Surrogate-model predictions

1. BaO2 (001) deposited on SrSe (100): ML-r2SCAN+rVV10 work of separation 0.45 J/m²